Q: What does ML-r2SCAN give for amorphous Zr52Al36Ti12 oxide (remark: a learned potential made the glass)?
A: The static dielectric constant ε0 is 18.5.

Task: estimate the ML-r2SCAN result for a-In-Hf-Ta-Si-O (cation ratio In:Hf:Ta:Si = 60:19:14:7) (remark: a learned potential made the glass).
Answer: static dielectric constant ε0 16.6

Q: What does ML-r2SCAN give for amorphous germanium-tellurium (51 at.% Ge and 49 at.% Te) (remark: a learned potential made the glass)?
A: The static dielectric constant ε0 is 30.7.

Q: What does ML-r2SCAN give for amorphous Ag52Zn48 oxide (remark: a learned potential made the glass)?
A: The static dielectric constant ε0 is 15.4.

Task: estimate the ML-r2SCAN result for amorphous bismuth-nitrogen (71 at.% Bi and 29 at.% N, 2.717 g/cm3) (remark: a learned potential made the glass).
Answer: static dielectric constant ε0 26.0

Q: What does ML-r2SCAN give for amorphous Hf87W13 oxide (remark: a learned potential made the glass)?
A: The static dielectric constant ε0 is 17.6.

Task: estimate the ML-r2SCAN result for amorphous P/Zr-doped SiO₂ (13 cation % P and 10 cation % Zr) (remark: a learned potential made the glass).
Answer: static dielectric constant ε0 4.59

Task: estimate the ML-r2SCAN result for a-Si₃₀.₆Mg₈.₁O₄₅.₄N₁₅.₉ (remark: a learned potential made the glass).
Answer: static dielectric constant ε0 6.42

Task: estimate the ML-r2SCAN result for amorphous Mg/Hf-doped SiO₂ (13 cation % Mg and 3 cation % Hf) (remark: a learned potential made the glass).
Answer: static dielectric constant ε0 4.70

Task: estimate the ML-r2SCAN result for a-Mg-Al-Ti-O (cation ratio Mg:Al:Ti = 54:29:17) (remark: a learned potential made the glass).
Answer: static dielectric constant ε0 11.9

Q: What does ML-r2SCAN give for a-Nb-In-Sn-O (cation ratio Nb:In:Sn = 39:34:27) (remark: a learned potential made the glass)?
A: The static dielectric constant ε0 is 17.9.

Task: estimate the ML-r2SCAN result for a-Al₃₂.₁B₁₃.₁O₂₈.₅N₂₆.₃ (remark: a learned potential made the glass).
Answer: static dielectric constant ε0 8.3

Task: estimate the ML-r2SCAN result for amorphous Y83La17 oxide (remark: a learned potential made the glass).
Answer: static dielectric constant ε0 19.4

Task: estimate the ML-r2SCAN result for amorphous As93Sc7 oxynitride with 60% N (remark: a learned potential made the glass).
Answer: static dielectric constant ε0 12.6

Task: estimate the ML-r2SCAN result for amorphous Ta85Zr15 oxide (remark: a learned potential made the glass).
Answer: static dielectric constant ε0 19.6

Q: What does ML-r2SCAN give for amorphous In56Li44 oxide (remark: a learned potential made the glass)?
A: The static dielectric constant ε0 is 13.5.